According to ML-r2SCAN+rVV10, amorphous Si82Zr18 oxynitride with 27% N (remark: a learned potential made the glass) has a Young's modulus of 108 GPa. According to ML-r2SCAN+rVV10 with HSE06 band edges, interstitial hydrogen in AgBa2Sb in #225 (in the growth that favours it most) (remark: further charges may be stable) has a defect formation enthalpy with the Fermi energy at midgap of 1.04 eV. At the ML-r²SCAN level, a-Si-Ca-O-N (cation ratio Si:Ca = 65:35, N/(N+O) = 0.38) (remark: a learned potential made the glass) shows an ε_s of 9.4. At the ML-r2SCAN with HSE06 band edges level, Se on Ga's site in AgGaSe2 in I-42d (remark: further charges may be stable) shows a (−1/0) CTL above the VBM of 0.81 eV.